Crystal & Space group & Functional & ρ(300 K) [μΩ·cm] \\
\hline
Tb$_4$ZrSb$_{15}$ & #38 & ML-DFT-r2SCAN & 48 \\
LuNiIn & #189 & ML-DFT-r2SCAN & 35.5 \\
YNi$_4$Sn & #216 & ML-PBEsol + spin-orbit coupling & 63 \\
La$_3$Zn$_2$ & #15 & ML-DFT-r2SCAN & 212 \\
Sc5P3 & Pnma & ML-DFT-PBEsol & 122 \\
HfPdPt2 & Cmcm & ML-DFT-r2SCAN & 15.3 \\
Sb2IrRh & I-42d & ML-PBEsol + spin-orbit coupling & 40.0 \\
HfZrO & #14 & ML-DFT-r2SCAN & 41.0 \\
Nd4SmN4 & C2/m & ML-DFT-r2SCAN & 48 \\
Ti$_3$FeN & #63 & ML-DFT-r2SCAN & 72 \\
TbCoGe & #194 & ML-DFT-r2SCAN & 71 \\
Zr$_2$ScN & #194 & ML-DFT-r2SCAN & 57 \\
LiAgAl2 & Fm-3m & ML-DFT-r2SCAN & 12.0 \\
Ba$_2$Dy$_3$Cu$_4$Si$_{10}$Pt$_6$ & #129 & ML-DFT-r2SCAN & 29.8 \\
LaMg$_4$Hg & #189 & ML-DFT-r2SCAN & 44.4 \\
Zr$_2$ScCoB$_5$ & #156 & ML-DFT-PBEsol & 30.8 \\
Ti$_{10}$VCo$_6$B$_{22}$ & #154 & ML-DFT-r2SCAN & 39.4 \\
HfTi4N4 & C2/m & ML-DFT-r2SCAN & 44.8 \\
ScZr$_2$O$_3$ & #164 & ML-DFT-r2SCAN & 58 \\
Pt$_4$Sc$_3$Ga & #47 & ML-DFT-r2SCAN & 21.7 \\
Pd$_5$CuZnH$_3$ & #107 & ML-DFT-r2SCAN & 8.4 \\
Zr$_2$CuNiC$_2$ & #139 & ML-DFT-r2SCAN & 18.2 \\
La$_4$InO$_3$ & #221 & ML-DFT-r2SCAN & 36.7 \\
ScAl4Ag & Cm & ML-DFT-r2SCAN & 16.1 \\
Tm$_4$Ti$_4$PdRh$_3$ & #15 & ML-DFT-r2SCAN & 128 \\
Mo3Au2N & P4132 & ML-DFT-r2SCAN & 110 \\
ScAs$_2$Ge$_2$ & #164 & ML-DFT-r2SCAN & 40.5 \\
Y$_{16}$Bi$_9$Sb$_3$Te$_4$ & #65 & ML-DFT-r2SCAN & 36.2 \\
Ca$_2$Mg$_2$CuPd & #160 & ML-PBEsol + spin-orbit coupling & 12.1 \\
BaCoGe$_3$ & #35 & ML-DFT-r2SCAN & 51 \\
Ca$_{21}$Ge$_9$Cl$_2$O$_4$ & #6 & ML-DFT-r2SCAN & 136 \\
Ca6VPo3Ir & Cmmm & ML-DFT-r2SCAN & 119 \\